ML-DFT-HSE06 gives amorphous Al75As15Y5Ti5 oxide (remark: a learned potential made the glass) a predicted bandgap with tail states of 4.75 eV.
ML-r2SCAN+D3 gives amorphous As$_{35}$Ge$_{17}$Se$_{7}$Ta$_{9}$Te$_{32}$ (remark: a learned potential made the glass) a predicted E$_{g}$ excluding tail states of 1.20 eV.
ML-DFT-HSE06 predicts that amorphous As$_{51}$Se$_{18}$Te$_{31}$ (remark: a learned potential made the glass) has a predicted E$_{g}$ excluding tail states of 1.58 eV.
ML-DFT-r2SCAN predicts that amorphous Si$_{0.95}$Y$_{0.05}$O$_{1.975}$ (remark: a learned potential made the glass) has a predicted bandgap with tail states of 5.18 eV.
ML-DFT-HSE06 predicts that non-crystalline SiO2-TiO2 (molar ratio 87:13) (remark: a learned potential made the glass) has a predicted bandgap with tail states of 5.35 eV.
ML-DFT-HSE06 predicts that amorphous Si$_{0.85}$La$_{0.08}$Ti$_{0.07}$O$_{x}$N$_{y}$ (N/(N+O) = 0.11) (remark: a learned potential made the glass) has a predicted bandgap with tail states of 3.94 eV.
ML-DFT-HSE06 predicts that amorphous Si$_{0.68}$Ta$_{0.32}$O$_{x}$N$_{y}$ (N/(N+O) = 0.19) (remark: a learned potential made the glass) has a predicted bandgap with tail states of 3.61 eV.
ML-DFT-r2SCAN predicts that amorphous Si$_{0.51}$Al$_{0.49}$O$_{x}$N$_{y}$ (N/(N+O) = 0.24) (remark: a learned potential made the glass) has a predicted bandgap with tail states of 3.64 eV.
ML-DFT-HSE06 predicts that amorphous Si$_{0.44}$Ge$_{0.4}$La$_{0.16}$O$_{1.92}$ (remark: a learned potential made the glass) has a predicted bandgap with tail states of 5.34 eV.
ML-DFT-HSE06 predicts that amorphous Ge$_{12}$Sb$_{31}$Se$_{57}$ (remark: a learned potential made the glass) has a predicted E$_{g}$ excluding tail states of 1.90 eV.
ML-r2SCAN+D3 predicts that amorphous Ge25Al9Se66 (remark: a learned potential made the glass) has a predicted E$_{g}$ excluding tail states of 1.72 eV.
ML-DFT-r2SCAN predicts that amorphous Si$_{0.7}$Hf$_{0.24}$Ta$_{0.06}$O$_{2.03}$ (remark: a learned potential made the glass) has a predicted bandgap with tail states of 4.31 eV.